Estimates for ideal, clean interfaces

{"formula": "cubic LuPd (110)/hexagonal BaNiO3 (10-10) junction", "xc": "ML-r2SCAN+rVV10", "remark": "this method failed a lab check: work of separation", "work of separation [J/m²]": 3.33}
{"formula": "Pm-3m ScPd3(111) on R-3c RhF3(0001)", "xc": "ML-r2SCAN+rVV10", "remark": "this method failed a lab check: work of separation", "work of separation [J/m²]": 3.17}
{"formula": "fcc Au (100)/cubic Rb2PtCl6 (111) junction", "xc": "ML-r2SCAN+rVV10", "remark": "this method failed a lab check: work of separation", "work of separation [J/m²]": 0.47}
{"formula": "B2 HoMg (110)/L10 NbIr (110) junction", "xc": "ML-r2SCAN+rVV10", "work of separation [J/m²]": 3.47}